| compound | symmetry | functional | min(E_non-FM) − E_FM [meV per magnetic atom] |
|---|---|---|---|
| CoGaSe | I4/mmm, No. 139 | ML-DFT (r2SCAN) | -8 |
| Ni6ZnP | Fm-3m | ML-DFT (r2SCAN) | 8 |
| V₃CuO₆ | C2/c, No. 15 | ML-DFT (r2SCAN) | 3 |
| Sc₈OsHf₇O₃₂ | C2, No. 5 | ML-DFT (r2SCAN) | 0 |